Calculated results with some random noise added

monoclinic HfO2 (space group P21/c), In on Hf's site next to N on O's site
functional: approximate HSE
E$_{bind}$ ($\mathrm{In_{Hf}}^{1-}$ + $\mathrm{N_{O}}^{1-}$ ⇌ ($\mathrm{In_{Hf}}$–$\mathrm{N_{O}}$)$^{2-}$, > 0 is attractive): -0.44 eV

diamond cubic Si (space group Fd$\bar{3}$m, no. 227), interstitial C complexed with B at a substitutional site ($\mathrm{C_{i}}$–$\mathrm{B_{Si}}$)
functional: approximate HSE
E$_{bind}$ ($\mathrm{B_{Si}}^{1-}$ + $\mathrm{C_{i}}^{1+}$ ⇌ ($\mathrm{B_{Si}}$–$\mathrm{C_{i}}$)$^{0}$, > 0 is attractive): 1.94 eV

4H-SiC (space group P63mc), interstitial C next to interstitial F
functional: approximate HSE
transition level ε(1-/2-) measured from the VBM: 2.69 eV

rock salt TaC, vacancy-mediated Nb diffusion on the Ta sublattice
functional: approximate r²SCAN
migration barrier for 3D diffusion: 5.25 eV

zinc blende InP (space group F$\bar{4}$3m, no. 216), P monovacancy complexed with Be incorporated on the In sublattice ($\mathrm{V_{P}}$–$\mathrm{Be_{In}}$)
functional: approximate HSE
E$_{bind}$ (neutral pair from neutral constituents, > 0 is attractive): 2 eV

alpha-GaN, Zn incorporated on the Ga sublattice complexed with C incorporated on the N sublattice ($\mathrm{Zn_{Ga}}$–$\mathrm{C_{N}}$)
functional: approximate HSE
E$_{bind}$ ($\mathrm{C_{N}}^{1-}$ + $\mathrm{Zn_{Ga}}^{1-}$ ⇌ ($\mathrm{C_{N}}$–$\mathrm{Zn_{Ga}}$)$^{2-}$, > 0 is attractive): -1.19 eV

tetragonal SrTiO3 (space group I4/mcm), La on Sr's site next to Mg on Ti's site
functional: approximate HSE
remark: sensitive to the host's soft mode; the perfect host can distort, which the reference lacks; the host may rearrange around Mg_Ti(0)
E$_{bind}$ (neutral pair from neutral constituents, > 0 is attractive): 2.1 eV

zinc blende GaP, Pd hopping between interstitial positions, charge state 0
functional: approximate r²SCAN
migration barrier for 3D diffusion: 0.67 eV

bixbyite In2O3 (space group Ia-3), Hf on In's site next to interstitial O
functional: approximate HSE
transition level ε(2+/1+) measured from the VBM: 0.14 eV

zinc blende GaAs, Ga-on-As antisite defect complexed with B incorporated on the Ga sublattice ($\mathrm{Ga_{As}}$–$\mathrm{B_{Ga}}$)
functional: approximate HSE
remark: B_Ga–Ga_As can rearrange into a lower defect; at or just beyond a band edge in HSE06
transition level ε(2+/1+) measured from the VBM: 0.07 eV

wurtzite BeO, Pd hopping between interstitial positions, charge state 0
functional: approximate r²SCAN
migration barrier in the (0 0 1) plane: 0.57 eV

wurtzite AlN (space group P6$_3$mc, no. 186), Sc incorporated on the Al sublattice complexed with Ga incorporated on the Al sublattice ($\mathrm{Sc_{Al}}$–$\mathrm{Ga_{Al}}$)
functional: approximate HSE
remark: at or just beyond a band edge in HSE06
transition level ε(0/1-) measured from the VBM: 5.54 eV

rutile TiO2 (space group P42/mnm), F on O's site next to Nb on Ti's site
functional: approximate HSE
remark: sensitive to the host's soft mode
transition level ε(2+/1+) measured from the VBM: 3.08 eV

zinc blende SiGe, interstitial H complexed with a Ge monovacancy ($\mathrm{H_{i}}$–$\mathrm{V_{Ge}}$), ordered alloy
functional: approximate HSE
remark: v_Ge–H_i(-2) can rearrange into a lower defect; v_Ge(-1) can rearrange into a lower defect
E$_{bind}$ ($\mathrm{V_{Ge}}^{1-}$ + $\mathrm{H_{i}}^{1-}$ ⇌ ($\mathrm{V_{Ge}}$–$\mathrm{H_{i}}$)$^{2-}$, > 0 is attractive): 2.01 eV

α-quartz SiO$_2$, interstitial H complexed with interstitial H ($\mathrm{H_{i}}$–$\mathrm{H_{i}}$)
functional: approximate HSE
remark: the host may rearrange around H_i–H_i(-2)
transition level ε(0/2-) measured down from the CBM: 0.28 eV

HfSiO$_4$ (space group I4$_1$/amd, no. 141), O monovacancy complexed with B incorporated on the Si sublattice ($\mathrm{V_{O}}$–$\mathrm{B_{Si}}$)
functional: approximate HSE
transition level ε(0/1-) measured from the VBM: 6.05 eV

ZrSiO4 (space group I41/amd), vacancy of Si next to interstitial H
functional: approximate HSE
remark: the host may rearrange around v_Si–H_i(0)
transition level ε(0/3-) measured from the VBM: 2.75 eV

zinc blende GaSb (space group F$\bar{4}$3m, no. 216), Te incorporated on the Sb sublattice complexed with Be incorporated on the Ga sublattice ($\mathrm{Te_{Sb}}$–$\mathrm{Be_{Ga}}$)
functional: approximate HSE
E$_{bind}$ (neutral pair from neutral constituents, > 0 is attractive): 1.2 eV

diamond-cubic Ge (space group Fd-3m), N on Ge's site next to Si on Ge's site
functional: approximate HSE
E$_{bind}$ ($\mathrm{N_{Ge}}^{0}$ + $\mathrm{Si_{Ge}}^{0}$ ⇌ ($\mathrm{N_{Ge}}$–$\mathrm{Si_{Ge}}$)$^{0}$, > 0 is attractive): 0.02 eV

HfZrO$_4$ (space group Pc, no. 7), interstitial H complexed with C incorporated on the O sublattice ($\mathrm{H_{i}}$–$\mathrm{C_{O}}$), ordered alloy
functional: approximate HSE
remark: the host may rearrange around C_O(+4)
E$_{bind}$ ($\mathrm{C_{O}}^{4+}$ + $\mathrm{H_{i}}^{1+}$ ⇌ ($\mathrm{C_{O}}$–$\mathrm{H_{i}}$)$^{5+}$, > 0 is attractive): -0.18 eV

InGaZnO$_4$ (space group P2/m, no. 10), O monovacancy complexed with N incorporated on the O sublattice ($\mathrm{V_{O}}$–$\mathrm{N_{O}}$), ordered alloy
functional: approximate HSE
remark: N_O–v_O(+6) may not be converged; the host may rearrange around N_O–v_O(+4); N_O–v_O(+4) may not be converged
transition level ε(6+/4+) measured from the VBM: 0.78 eV

Ga2O3 (space group C2/m), K migration by the interstitial mechanism, β-phase, charge +1
functional: approximate r²SCAN
migration energy barrier along the [0 1 0] direction: 0.29 eV

wurtzite ZnO (space group P6$_3$mc, no. 186), O monovacancy complexed with S incorporated on the O sublattice ($\mathrm{V_{O}}$–$\mathrm{S_{O}}$)
functional: approximate HSE
E$_{bind}$ (neutral pair from neutral constituents, > 0 is attractive): 0.05 eV

sinoite (Si$_2$N$_2$O), N-on-O antisite defect complexed with B incorporated on the Si sublattice ($\mathrm{N_{O}}$–$\mathrm{B_{Si}}$)
functional: approximate HSE
transition level ε(1+/0) measured from the VBM: 0.82 eV

diamond (C), Sn at a substitutional site complexed with S at a substitutional site ($\mathrm{Sn_{C}}$–$\mathrm{S_{C}}$)
functional: approximate HSE
remark: S_C–Sn_C(0) has rearranged away from the named sites; the host may rearrange around S_C–Sn_C(0); S_C–Sn_C(0) may not be converged
E$_{bind}$ (neutral pair from neutral constituents, > 0 is attractive): 0.34 eV

sapphire (Al$_2$O$_3$), N incorporated on the O sublattice complexed with C incorporated on the Al sublattice ($\mathrm{N_{O}}$–$\mathrm{C_{Al}}$)
functional: approximate HSE
remark: C_Al–N_O(-4) has rearranged away from the named sites; C_Al–N_O(-4) may not be converged; the host may rearrange around C_Al–N_O(-4); the host may rearrange around C_Al(-3)
E$_{bind}$ ($\mathrm{C_{Al}}^{3-}$ + $\mathrm{N_{O}}^{1-}$ ⇌ ($\mathrm{C_{Al}}$–$\mathrm{N_{O}}$)$^{4-}$, > 0 is attractive): -0.68 eV

α-quartz GeO$_2$, In hopping between interstitial positions, charge state +3
functional: approximate HSE
migration energy barrier along the [0 0 1] direction: 0.64 eV

hexagonal La$_2$O$_3$, Al hopping between interstitial positions, charge state +1
functional: approximate r²SCAN
remark: The lowest form's or the saddle's largest moves, in the smaller cell and then in HSE06, add up to over 0.8 Å, so HSE06's value is less sure
migration barrier in the (0 0 1) plane: 1.4 eV

c-BN, O incorporated on the N sublattice complexed with Mg incorporated on the B sublattice ($\mathrm{O_{N}}$–$\mathrm{Mg_{B}}$)
functional: approximate HSE
remark: at or just beyond a band edge in HSE06
transition level ε(0/2-) measured from the VBM: 5.94 eV

Sc2O3 (space group Ia-3), Co migration by the interstitial mechanism, bixbyite, charge +3
functional: approximate HSE
remark: r2SCAN's barrier changed by -0.30 eV from the smaller supercell to the larger, so it may not be converged in the cell's size; At the highest saddle the closed shell isn't the lowest electronic state; If the spin changes on the way, to 2 unpaired electrons, the barrier in r2SCAN in the smaller cell could be as low as 2.16 eV; If the spin changes on the way, to 4 unpaired electrons, the barrier in r2SCAN could be as low as 2.07 eV; If the spin changes on the way, to 4 unpaired electrons, the barrier in HSE06 could be as low as 1.94 eV
migration barrier for 3D diffusion: 3.24 eV

WC-type TaN, vacancy-mediated Sn diffusion on the Ta sublattice
functional: approximate r²SCAN
migration energy along at least the [0 0 1] direction: 4.51 eV

ZnTe (space group F-43m), P migration by the vacancy mechanism, zinc-blende, on Te's site, paired with a vacancy of Te, charge +1
functional: approximate HSE
migration barrier for 3D diffusion: 2.72 eV